ML estimates (not first-principles results):

[ML-r2SCAN meta-GGA] Na2Cd3SnO6 in C2/m, No. 12: formation enthalpy = -1.56 eV per atom
[ML-r2SCAN meta-GGA] Mn2FeN3 in Cmcm, No. 63: formation enthalpy = -0.34 eV per atom
[ML-r2SCAN+rVV10] Hf2NbSe6 in C2/m, No. 12: formation enthalpy = -1.31 eV per atom
[ML-r2SCAN meta-GGA] Sc2Bi4Se5S in P-3m1, No. 164: formation enthalpy = -0.96 eV per atom